{"compound": "V63WN64", "space_group": "Fm-3m", "system": "(110) surface", "method": "ML-DFT-r2SCAN", "work function φ [eV]": 4.07}
{"compound": "Hf2U3Fe8Te3P7", "space_group": "P4/mmm", "method": "ML-DFT-r2SCAN", "E_form [eV atom⁻¹]": -0.70}
{"compound": "garnet-type Li3Lu3Te2O12", "system": "S(Lu)", "method": "ML-r2SCAN with HSE06 band edges", "remark": "further charges may be stable", "transition level ε(0/-) measured from the VBM [eV]": 4.04}
{"compound": "CaSc deposited on amorphous zirconia", "method": "ML-DFT-r2SCAN", "remark": "a learned potential made the glass", "rigid work of separation [J/m²]": 4.05}
{"compound": "LaPd4Zn", "space_group": "Cmmm", "system": "(201) surface", "method": "ML-DFT-r2SCAN", "surface energy per unit area [J/m²]": 1.34}
{"compound": "Ti9Al3CoSi2Ge", "space_group": "I4mm", "method": "ML-DFT-r2SCAN", "room-temperature resistivity [μΩ·cm]": 100}
{"compound": "Ni2PaV", "space_group": "Imm2", "system": "(110) surface", "method": "ML-DFT-r2SCAN", "surface energy per unit area [J/m²]": 1.82}
{"compound": "LiZnBeAlS4", "space_group": "Pc", "method": "ML-r2SCAN, averaged at 300 K, over all directions", "⟨m_h*⟩ [m_0]": 1.31}
{"compound": "La7LuAl8O24", "space_group": "Pm-3m", "method": "ML-DFT-HSE06", "predicted band gap E_g [eV]": 5.02}
{"compound": "AgBTe2", "space_group": "I-42d", "method": "ML-r2SCAN+rVV10", "E_form [eV atom⁻¹]": 0.14}
{"compound": "Th2H2SeS2", "space_group": "R-3m", "method": "ML-r2SCAN+rVV10", "predicted band gap E_g [eV]": 2.93}
{"compound": "SrGeS2", "space_group": "P21/c", "method": "ML-DFT-HSE06", "electronic contribution to the dielectric constant": 6.05}
{"compound": "β-(Al0.75In0.25)2O3/β-Al1.25In0.25Ga0.5O3 interface grown on β-Al1.25In0.5Ga0.25O3(010)", "method": "an ML model of a dielectric-dependent hybrid with spin–orbit coupling", "remark": "this method failed a lab check", "CBO (β-Al1.25In0.25Ga0.5O3 relative to β-Al1.5In0.5O3) [eV]": -0.07}
{"compound": "non-crystalline germanium calcium niobium oxide (Ca/(Ge+Ca+Nb) = 0.4, Nb/(Ge+Ca+Nb) = 0.2)", "method": "ML-r2SCAN+rVV10", "remark": "a learned potential made the glass", "material density [g cm⁻³]": 4.01}
{"compound": "ZrBaGa", "space_group": "Amm2", "system": "(111) surface", "method": "ML-RPBE", "H2O adsorption energy (RPBE) [eV]": -0.66}
{"compound": "gallium arsenide/Al0.0625Ga0.9375As0.1875P0.8125 interface grown on Al0.1875Ga0.8125P(001)", "method": "ML-HSE06 with spin–orbit coupling", "remark": "this method failed a lab check", "CBO (Al0.0625Ga0.9375As0.1875P0.8125 relative to GaAs) [eV]": 0.06}